Estimates, from a fitted model

compound | ML-estimated high-frequency dielectric constant
HoTiO₃: 4.32
Be₀.₆₆Hg₂.₃₄P₂: 13.6
Rb₂Mn₂Ga₃Sb₃As₂: 9.8
MgHgTe₂: 7.6
FeBi2Se4: 14.5
CoI₃: 6.2
YZrH₇C₄O₅: 3.10
Ni₀.₂₅₅Fe₀.₇₆₅O₂: 9.0
HPO₃: 2.36
La₁₃B₃GeO₂₆: 3.85
Zn₀.₀₂Pb₀.₉₈O₁.₉₆₈: 6.6
As₃Bi₂Te₉: 40.2
GaSb0.91As0.09: 14.3
FePr₂S₄: 8.1
Fe₀.₇₅₄₄Cr₀.₁₈₈₆O: 5.8
DyNbTe4 [P2/c]: 13.3
CuF: 3.43
CF₂: 1.84
Ba₀.₀₄Gd₀.₉₆F₃: 2.46
B₃MoN₅: 5.3
Li2Tl4ZnSnS6: 6.8
FeAs3 [Im-3]: 25.3
BiTeAsSe₂: 29.8
Cs0.99K0.01Cl: 2.60